# Output of a DFT surrogate for known or invented materials (not first-principles results)

| Compound | Symmetry | Functional | Refractive index at 589 nm |
|---|---|---|---|
| Y4O4SeN2 | Amm2 | ML-r2SCAN shifted to the HSE06 gap | 2.38 |
| Cs2PtTeSe | Imm2 | ML-r2SCAN+rVV10 shifted to the HSE06 gap | 2.71 |
| BaInGaTe4 | P4/nbm | ML-r2SCAN+rVV10 shifted to the HSE06 gap | 3.22 |
| CoRe2O2(PO4)2 | P2_1/c | ML-r2SCAN+U shifted to the HSE06 gap | 2.21 |
| K3La2DyO6 | C2/m | ML-r2SCAN shifted to the HSE06 gap | 1.87 |
| Na2CoP4O12 | Cc | ML-r2SCAN+U shifted to the HSE06 gap | 1.58 |
| HgCdO2 | R-3m | ML-r2SCAN shifted to the HSE06 gap | 2.32 |
| Li2MnSiO4 (lithium manganese orthosilicate) | P2/m | ML-r2SCAN shifted to the HSE06 gap | 1.78 |